formula  space group  method  elastic stiffness C66 [GPa]
TiY3N4  Cmmm, orthorhombic  ML-r2SCAN meta-GGA  138.0
WCoGdNaO6  P21, monoclinic  ML-r2SCAN+U  66.3
Pt5FeHf2B2  P4/mbm, tetragonal  ML-r2SCAN meta-GGA  102.6
AgCuCa3  C2/m, monoclinic  ML-r2SCAN meta-GGA  15.1
La13Sc3O24  P1, triclinic  ML-r2SCAN meta-GGA  49.3
CuS4N10H10Cl2  P-1, triclinic  ML-r2SCAN+rVV10  11.7
PdCa2Te2  C2/m, monoclinic  ML-r2SCAN meta-GGA  22.1
TiSc4ThCaO11  P21/c, monoclinic  ML-r2SCAN meta-GGA  82.9